orthorhombic Zr3Pd4Ga4(001) slab (Immm); ML-r²SCAN; work function φ: 4.23 eV
film of Pd(111) on NiSi(210); ML-r2SCAN+rVV10 (remark: this method failed a lab check); work of interfacial separation per unit area: 3.96 J/m2
monolayer h-BN on NiTe2; ML-r2SCAN+rVV10; W_ad (unrelaxed): 0.25 J/m2
ZnGa2P2S (Pmn21); ML-r²SCAN; elastic shear modulus: 48.8 GPa
cubic Pb2Ga3O6(WO3)2(110) slab (P213); ML-r²SCAN; VBM depth below vacuum: 5.52 eV
Ba7SnP6 (C2); ML-r2SCAN+rVV10; electron band mass: 0.76 m₀
tetragonal FPdSn3 (I4mm); ML-PBEsol+SOC; resistivity ρ at 300 K: 29.2 micro-ohm cm
tetragonal FeOB (I4/mmm); ML-r²SCAN; estimated band gap E_g: 0.00 eV